# Approximate values from a learned model for materials that may not exist (not calculations)

formula; symmetry; case; theory; remark; result
Li₃FeRhO₅; P1̄, triclinic; -; ML-r²SCAN+U; -; me* 7.9 m0
CoAgBiNF₅; C2/m, monoclinic; -; ML-r²SCAN+U+rVV10 and HSE06; -; εs 9.6
MoSe₂; P6₃/mmc, hexagonal; tantalum replacing molybdenum, in the growth that favours it most; ML-r²SCAN+rVV10 with HSE06 band edges; further charges may be stable; formation energy with the Fermi level at midgap -0.36 eV
AuCa on amorphous HfO2 with 7 O/nm² between them; -; -; ML-r2SCAN; "a learned potential made the glass; this method failed a lab check"; eWF 3.94 eV